Surrogate-model predictions for possibly hypothetical materials

NdMnTeO6 in P312 / ML-r2SCAN+U and HSE06 / electronic permittivity 3.9
GaAsO₄(0 0 1) in #20, from the bulk band edges / ML-HSE / ionization energy 10.0 eV
CaIn₂Se₂(011̄1) in #164 / ML-r²SCAN / surface energy 0.2 J/m2
P4/nmm SnO(001) on I4/mmm Ba2SnO4(001) / ML-r2SCAN+rVV10 with HSE06 band edges / valence offset (film less substrate) 1.0 eV
Mg₂Au on 3C-SiC(001) / ML-r2SCAN with HSE06 band edges (remark: this method failed a lab check) / electron barrier 0.5 eV
Hf₂B₂O₇ in #62 / ML-r2SCAN, quasi-harmonic to first order / mean linear thermal expansion at 300 K by r2SCAN 4 10⁻⁶/K
C4H4BrCu3N6 in P212121 / ML-HSE / predicted band gap 3.5 eV
Cd in the Cu matrix (T = 850 K) / ML-r²SCAN / free energy of segregation to grain boundaries -0.5 eV